Calculated results with some random noise added

{"compound": "4H-SiC", "space_group": "P63mc", "system": "single F atom replacing C adjacent to one P atom in place of a host C atom", "method": "approximate HSE06", "binding energy (positive if they attract) (F_C(+1) + P_C(+1) → F_C–P_C(+2)) [eV]": 0.68}
{"compound": "α-Al2O3", "system": "complex of a C atom occupying an Al site and substitutional Y on the Al sublattice", "method": "approximate HSE06", "binding energy (positive if they attract) (C_Al(0) + Y_Al(0) → C_Al–Y_Al(0)) [eV]": 0.76}
{"compound": "monoclinic ZrO2", "system": "F interstitial paired with the C_O substitutional defect at nearest-neighbour distance", "method": "approximate HSE06", "remark": "C_O–F_i(+4) can rearrange into a lower defect; C_O–F_i(+3) can rearrange into a lower defect; C_O–F_i can rearrange into a lower defect", "thermodynamic +4/+3 level above the valence band [eV]": 1.87}
{"compound": "monoclinic HfO2", "space_group": "P21/c", "system": "Al on Hf's site", "method": "approximate HSE06", "ε(0/-1) measured down from the conduction band edge [eV]": 4.73}
{"compound": "Hf0.5Zr0.5O2 in hafnia's polar orthorhombic form, with Hf and Zr in alternate (001) planes", "system": "N on O's site next to Sc on Hf's site", "method": "approximate HSE06", "remark": "the host may rearrange around N_O–Sc_Hf(+4)", "position of the +4/+3 level above the VBM [eV]": 1.59}
{"compound": "alpha-quartz SiO2", "system": "N-on-O substitution immediately neighbouring C substituting for Si", "method": "approximate HSE06", "remark": "the host may rearrange around C_Si–N_O(+1)", "binding energy (positive if they attract) (C_Si(0) + N_O(+1) → C_Si–N_O(+1)) [eV]": 1.95}